Surrogate-model predictions

- monoclinic HfO2, Co atom at an interstitial site next to a F atom at an interstitial site: ML-estimated HSE06 binding energy, neutral complex from neutral partners 3.37 eV